## Pm-3m FeCo(110) on Pm-3m BaNbO3(100), fit 3
ML-r2SCAN+rVV10 results
contact potential: 2.54 eV

## orthorhombic Ca5Ga2N4 (space group No. 64)
ML-r2SCAN meta-GGA results
absorption of a small sphere in water (400 to 700 nm): 9.3 μm²/μm³

## KBeN (space group P-1)
ML-r2SCAN+rVV10 shifted to the HSE06 gap results
birefringence at long wavelengths: 0.190

## orthorhombic HfRu2Al3 (space group No. 26)
ML-r2SCAN meta-GGA results
formation energy with spin-orbit coupling: -0.68 eV/atom